A fitted model's guesses for possibly hypothetical materials (not calculations).

With ML-r2SCAN+rVV10, we obtain for Pc Ag2ZnSiS4(010) on Fm-3m Co(100) (remark: this method failed a lab check) an ideal work of separation of 1.67 J/m².
Calculations on GaS(0001) on top of CuGaS$_2$(110) with ML-r2SCAN+rVV10 (remark: this method failed a lab check) yield an ideal work of separation of 0.23 J/m².
Calculations on Fm-3m Na2Se(110) on P63/mmc MoTe2(0001) with ML-r2SCAN+rVV10 (remark: this method failed a lab check) yield an ideal work of separation of 0.28 J/m².
Calculations on Sr$_2$ZnN$_2$(001) on top of TeO$_3$(0001) with ML-r2SCAN+rVV10 (remark: this method failed a lab check) yield an ideal work of separation of 2.96 J/m².
Calculations on Nb$_3$S$_4$(10-10) on top of hexagonal MoS$_2$(0001) with ML-r2SCAN+rVV10 (remark: this method failed a lab check) yield an ideal work of separation of 0.77 J/m².
With ML-r2SCAN+rVV10, we obtain for CaF$_2$(110) on top of hexagonal Co(0001) (remark: this method failed a lab check) an ideal work of separation of 0.77 J/m².
With ML-r2SCAN+rVV10, we obtain for Pd(111) on top of NbTe$_4$(110) (remark: this method failed a lab check) an ideal work of separation of 1.84 J/m².
With ML-r2SCAN+rVV10, we obtain for hexagonal GaN(11-20) on top of YScO$_3$(100), coincidence cell 2 (remark: this method failed a lab check) an ideal work of separation of 2.13 J/m².
With ML-r2SCAN+rVV10, we obtain for P4/mmm TiAl(001) on P-3m1 CaMg2N2(0001) (remark: this method failed a lab check) an ideal work of separation of 1.73 J/m².
Calculations on BaO$_2$H$_2$(011) on top of MgIn$_2$S$_4$(100) with ML-r2SCAN+rVV10 (remark: this method failed a lab check) yield an ideal work of separation of 0.82 J/m².
Calculations on P21/c MoO2(10-1) on R-3m LaCuO2(01-12) with ML-r2SCAN+rVV10 (remark: this method failed a lab check) yield an ideal work of separation of 1.12 J/m².
With ML-r2SCAN+rVV10, we obtain for ZrMo$_2$(111) on top of CoAsS(010) (remark: this method failed a lab check) an ideal work of separation of 3.33 J/m².
Calculations on MgCl$_2$(0001) on top of PtO$_2$(110) with ML-r2SCAN+rVV10 (remark: this method failed a lab check) yield an ideal work of separation of 0.24 J/m².
Calculations on CuSbS$_2$(001) on top of hexagonal BN(0001) with ML-r2SCAN+rVV10 (remark: this method failed a lab check) yield an ideal work of separation of 0.29 J/m².
Calculations on Fm-3m PrH2(111) on Fd-3m Ge(100), fit 2 with ML-r2SCAN+rVV10 (remark: this method failed a lab check) yield an ideal work of separation of 1.83 J/m².
With ML-r2SCAN+rVV10, we obtain for MnTe(0001) on top of Sb(0001) (remark: this method failed a lab check) an ideal work of separation of 0.25 J/m².
Calculations on Pm-3m Ni3Si(110) on Pm-3m BaSnO3(110), fit 3 with ML-r2SCAN+rVV10 (remark: this method failed a lab check) yield an ideal work of separation of 2.28 J/m².
With ML-r2SCAN+rVV10, we obtain for In(101) on top of InF$_3$(0001) (remark: this method failed a lab check) an ideal work of separation of 0.70 J/m².
With ML-r2SCAN+rVV10, we obtain for P-6m2 NbN(10-10) on P21/c MoO2(10-1), fit 2 (remark: this method failed a lab check) an ideal work of separation of 1.57 J/m².
With ML-r2SCAN+rVV10, we obtain for I4/mmm TiH2(101) on Pmc21 InGaN2(010) [wurtzite (10-10)] (remark: this method failed a lab check) an ideal work of separation of 2.01 J/m².
With ML-r2SCAN+rVV10, we obtain for Li$_3$Sb(110) on top of KLaTe$_2$(10-14) (remark: this method failed a lab check) an ideal work of separation of 0.57 J/m².
Calculations on ZnO(0001)A on top of Nb$_3$Ge(100) with ML-r2SCAN+rVV10 (remark: this method failed a lab check) yield an ideal work of separation of 3.80 J/m².
With ML-r2SCAN+rVV10, we obtain for VIr$_3$(110) on top of ScPd$_3$(111) (remark: this method failed a lab check) an ideal work of separation of 4.44 J/m².
With ML-r2SCAN+rVV10, we obtain for NiSi$_2$(111) on top of In$_2$Se$_3$(10-10) (remark: this method failed a lab check) an ideal work of separation of 0.74 J/m².
Calculations on I41md NbP(001) on Fd-3m Si(110) with ML-r2SCAN+rVV10 (remark: this method failed a lab check) yield an ideal work of separation of 3.76 J/m².
With ML-r2SCAN+rVV10, we obtain for TaRuSb(110) on top of InGaAs$_2$(001) [zincblende (100)] (remark: this method failed a lab check) an ideal work of separation of 1.86 J/m².
With ML-r2SCAN+rVV10, we obtain for Pn-3m SiC2N4(110) on Fm-3m Rb2S(111) (remark: this method failed a lab check) an ideal work of separation of 0.20 J/m².
Calculations on cubic C(100) on top of Nb$_2$O$_5$(100) with ML-r2SCAN+rVV10 (remark: this method failed a lab check) yield an ideal work of separation of 2.80 J/m².
With ML-r2SCAN+rVV10, we obtain for FeAl$_3$Si$_2$(001) on top of SnO$_2$(100) (remark: this method failed a lab check) an ideal work of separation of 3.30 J/m².
With ML-r2SCAN+rVV10, we obtain for Im-3m Ta(110) on P21/c TaON(100) (remark: this method failed a lab check) an ideal work of separation of 3.21 J/m².
Calculations on CaF$_2$(110) on top of WTe$_2$(001) with ML-r2SCAN+rVV10 (remark: this method failed a lab check) yield an ideal work of separation of 0.29 J/m².
With ML-r2SCAN+rVV10, we obtain for CaGeN$_2$(110) on top of PdGa(100) (remark: this method failed a lab check) an ideal work of separation of 1.72 J/m².